Task: estimate the ML-r2SCAN+rVV10 result for Rb3InBr6 [P21/c, #14].
Answer: electron band mass 0.76 m_e

Task: estimate the ML-HSE result for amorphous Sb11Si4Se83S2 (remark: a learned potential made the glass).
Answer: predicted bandgap energy with band tails omitted 1.88 eV

Q: What does ML-r²SCAN give for amorphous Ge16Te25Se59 (at.%) (remark: a learned potential made the glass)?
A: The static relative permittivity is 13.2.

Q: What does ML-r²SCAN give for the (1-11) Al2VFe3SiMo2 surface [P1, #1]?
A: The γ_surf is 2.48 J/m^2.

Task: estimate the ML-r2SCAN+rVV10 with HSE06 band edges result for LiC(101)/GeO2(10-11) (P3221), fit 2.
Answer: valence-band offset (film minus the substrate) 1.55 eV

Task: estimate the ML-r²SCAN result for the (01-12) KCr21S36 surface [P-3m1, #164].
Answer: work function Φ 5.41 eV

Q: What does ML-r²SCAN give for Hf13Mg13Zn4 [P-62m, #189]?
A: The predicted bandgap is 0.00 eV.

Q: What does ML-RPBE give for the (110) Pt2BeAl surface [Fm-3m, #225]?
A: The DFT (RPBE) adsorption energy for C* is 3.21 eV.

Task: estimate the ML-r²SCAN result for the (01-1) CsTl3Co2V2Cl10F2 surface [P1, #1].
Answer: γ_surf 0.14 J/m^2

Q: What does ML-r²SCAN give for the (131) surface of Cr6O [C2/m]?
A: The work function Φ is 4.27 eV.

Task: estimate the ML-r²SCAN result for Y3AuPd [P2/m, #10].
Answer: predicted bandgap 0.00 eV

Task: estimate the ML-r2SCAN+U result for Rb3Li3MgCoRh2F18 [C2, #5].
Answer: shear modulus 17.1 GPa

Task: estimate the ML-r2SCAN+rVV10 result for a film of RuAl(100) on CeO2(110) (remark: this method failed a lab check).
Answer: work per unit area to separate the interface into two free surfaces 2.71 J/m^2

Q: What does ML-r²SCAN give for the (210) surface of BaCs2Te2 [Pnma]?
A: The ΔE_H* (r2SCAN) is 0.90 eV.

Q: What does an ML model of the study of a defect (r2SCAN, against HSE06's band edges) give for interstitial Ni in Hf5Ge2Si3O20 [I-4] (remark: further charges may be stable)?
A: The defect formation energy (DFE) with EF at the center of the band gap, under defect-favoring growth conditions is 3.58 eV.

Q: What does ML-r²SCAN give for Mg2ZrPt9 [P4/mmm, #123]?
A: The ΔEf is -0.80 eV atom⁻¹.